Surrogate-model predictions

[ML-r2SCAN+U] CuPdPt₂O₇ (P-1): energy of formation = -0.64 eV per atom
[ML-r2SCAN+rVV10 with HSE06 band edges] Nb₆C₅(110) contact on rhombohedral Al₂O₃(01-12) (remark: this method failed a lab check): electron barrier = 3.56 eV
[ML-r²SCAN] Ba₂Al₂Te₅ (Pc): predicted band gap = 2.14 eV
[ML-r2SCAN+rVV10] amorphous Al75Sr18Si7 oxide (remark: a learned potential made the glass): Young's modulus = 107 GPa
[ML-r2SCAN+rVV10] Pd(001) on RhSi(001) (FeSi structure) (remark: this method failed a lab check): work of separation = 3.91 J/m²
[ML-r²SCAN] Pb3V2O8 (R-3m), (10-11) surface: ionization potential = 5.67 eV
[ML-r²SCAN] WIr₃ in contact with BAs(001): interface energy = 1.62 J/m²
[an ML model of a dielectric-dependent hybrid+SOC] SrHfO₃/YScO₃ heterojunction, pseudomorphic on KNbO₃(001) (remark: this method failed a lab check): hole barrier from the first layer into the second = -0.59 eV